Estimates for ideal, clean interfaces

P21/m Bi2In4S9(001) on Pbam Bi2Al4O9(010); estimated r2SCAN+rVV10; work of separation 0.4 J/m²
W (110) on a MnP-structured NiGe (210) substrate; estimated r2SCAN+rVV10 (remark: this method has passed no lab check, and failed one on pairs that react); work of separation 3.6 J/m²
tetragonal CuAl2 (211) with a cubic CoSi (110) overlayer; estimated r2SCAN+rVV10; work of separation 2.6 J/m²
tetragonal Ba2HfS4 (001) with an orthorhombic GeAsSe (001) overlayer; estimated r2SCAN+rVV10; work of separation 0.3 J/m²
Mo(110) on CaMoO4(112) (scheelite structure); estimated r2SCAN+rVV10 (remark: this method failed a lab check: a work of adhesion's change between two substrates); work of separation 1.4 J/m²
monoclinic MgV2O6 (10-1) with a TiSi2 (010) (Cmcm) overlayer; estimated r2SCAN+rVV10 (remark: this method failed a lab check: work of separation); work of separation 2 J/m²
P6/mmm ThIr5(10-10) on P63/mmc MoS2(0001); estimated r2SCAN+rVV10 (remark: this method failed a lab check: work of separation); work of separation 1.7 J/m²
cubic PrN (100) with an antiperovskite Sr3BiN (100) overlayer; estimated r2SCAN+rVV10; work of separation 0.9 J/m²
hexagonal BaNiO3 (10-10) with a tetragonal Ta2Ni (110) overlayer; estimated r2SCAN+rVV10 (remark: this method failed a lab check: work of separation); work of separation 3.9 J/m²
orthorhombic MgTi2O5 (001) with a tetragonal Ti2N (110) overlayer; estimated r2SCAN+rVV10 (remark: this method failed a lab check: work of separation); work of separation 2.7 J/m²
hexagonal NbN (10-11) with an orthorhombic BiTi8O7 (010) overlayer; estimated r2SCAN+rVV10; work of separation 3 J/m²
antifluorite Ir2P (100) with a hexagonal NiSb (10-11) overlayer; estimated r2SCAN+rVV10; work of separation 4.1 J/m²
rhombohedral SbI3 (0001) with a trigonal CaMg2N2 (0001) overlayer; estimated r2SCAN+rVV10; work of separation 0.4 J/m²
orthorhombic PbZrO3 (100) with a cubic ZrRh3 (100) overlayer; estimated r2SCAN+rVV10 (remark: this method failed a lab check: work of separation); work of separation 1.4 J/m²
hexagonal MoN (10-10) with a Pu2C3-type Y2C3 (100) overlayer; estimated r2SCAN+rVV10; work of separation 2.7 J/m²
β′-TaRu (110) with a rhombohedral LiPb (10-11) overlayer; estimated r2SCAN+rVV10; work of separation 2.4 J/m²
Na (110) on an orthorhombic perovskite-structured LaInO3 (100) substrate; estimated r2SCAN+rVV10 (remark: this method failed a lab check: a work of adhesion's change between two substrates); work of separation 1.2 J/m²
Pm-3m ErMg(111) on P63mc AlN(0001)A; estimated r2SCAN+rVV10 (remark: this method failed a lab check: work of separation); work of separation 3.4 J/m²
Fm-3m Mg2Ge(111) on P21/m ZrSe3(001); estimated r2SCAN+rVV10; work of separation 0.9 J/m²
fcc Co (100) with a tetragonal Zr3Si (100) overlayer; estimated r2SCAN+rVV10; work of separation 4.1 J/m²
tetragonal SnF4 (001) with an orthorhombic Sc2Te3 (001) overlayer; estimated r2SCAN+rVV10; work of separation 0.5 J/m²
cubic SrTe (100) with a hexagonal AlB2 (10-12) overlayer; estimated r2SCAN+rVV10 (remark: this method failed a lab check: work of separation); work of separation 0.7 J/m²
tetragonal MnIr (101) with a CsCl-type PrHg (111) overlayer; estimated r2SCAN+rVV10; work of separation 2.8 J/m²
rhombohedral MgCN2 (11-20) with a tetragonal TmOI (001) overlayer; estimated r2SCAN+rVV10; work of separation 0.2 J/m²
hexagonal BN (0001) with a rhombohedral MgAl2Se4 (0001) overlayer; estimated r2SCAN+rVV10; work of separation 0.3 J/m²
P63/mmc NiAs(10-10) on P4/mbm Nb3Si2(100); estimated r2SCAN+rVV10; work of separation 3 J/m²
Fm-3m Ag(111) on Pmmn Ag3Sn(021); estimated r2SCAN+rVV10; work of separation 2 J/m²
Cmcm ZrSi2(021) on Ibam Ba2ZnBi2(011); estimated r2SCAN+rVV10 (remark: this method failed a lab check: work of separation); work of separation 1.3 J/m²
defect chalcopyrite ZnIn2Te4 (100) with an α-MoB (001) overlayer; estimated r2SCAN+rVV10 (remark: this method failed a lab check: work of separation); work of separation 1.2 J/m²
F-43m InAs(110) on Pna21 BiInO3(010); estimated r2SCAN+rVV10; work of separation 1.2 J/m²
orthorhombic BaTiO3 (100) with a rutile RuO2 (110) overlayer; estimated r2SCAN+rVV10 (remark: this method failed a lab check: work of separation); work of separation 1.7 J/m²
P3121 BeF2(10-10) on P-3m1 CaMg2N2(10-11); estimated r2SCAN+rVV10; work of separation 1 J/m²